Machine-learning estimates, not calculations

## monoclinic Ga2O3, complex of a vanadium interstitial and a cadmium substitutional on gallium
estimated HSE06 results
remark: shallow levels aren't counted
donor level (+/0) above E_v: 3.58 eV

## HfO2 (space group Pca2_1, no. 29), Na_i–Ba_Hf complex
ML-HSE06 results
remark: shallow levels aren't counted
transition level (+/-) above E_v: 1.35 eV

## 4H-SiC, Cr_i–F_C complex
surrogate HSE06 results
binding energy of the complex ((F_C-Cr_i)^3+ from F_C^2+ + Cr_i^+, isolated defects minus complex): 0.3 eV

## monoclinic ZrO2 (space group P2_1/c, no. 14), O_i–P_Zr complex
surrogate HSE06 results
binding energy of the complex ((P_Zr-O_i)^2+ from P_Zr^+ + O_i^+, isolated defects minus complex): 0.56 eV

## GaN, Vac_Ga-mediated P_Ga diffusion, q = -3
ML-estimated r2SCAN results
migration barrier: 3.12 eV

## corundum Al2O3, interstitial gold (Au_i) diffusion, q = +2
ML-r2SCAN results
migration barrier: 1.92 eV

## GaAs, Vac_As-mediated Te_As diffusion, q = -4
surrogate r2SCAN results
migration barrier: 3.28 eV

## β-Si3N4 (space group P63/m), S on N's site next to interstitial Mn
estimated HSE06 results
binding energy of the complex ((S_N-Mn_i)^2- from S_N^- + Mn_i^-, isolated defects minus complex): 0.84 eV

## α-quartz SiO2 (space group P3221), Ca on Si's site next to interstitial Na
ML-estimated HSE06 results
remark: shallow levels aren't counted
double donor level (2+/+) above E_v: 0.33 eV

## cubic Sc2O3 (space group Ia-3, no. 206), Cu_i–Mg_Sc complex
surrogate HSE06 results
binding energy of the complex ((Mg_Sc-Cu_i)^+ from Mg_Sc^- + Cu_i^2+, isolated defects minus complex): 1.02 eV

## HfZrO4 (space group Pc), P on O's site next to Re on Zr's site, an ordered alloy
estimated HSE06 results
remark: shallow levels aren't counted
triple acceptor level (2-/3-) above E_v: 5.09 eV

## ZnTe (space group F-43m), Sn migration by the vacancy mechanism, zinc-blende, on Zn's site, paired with a vacancy of Zn, charge 0
surrogate HSE06 results
migration barrier: 1.54 eV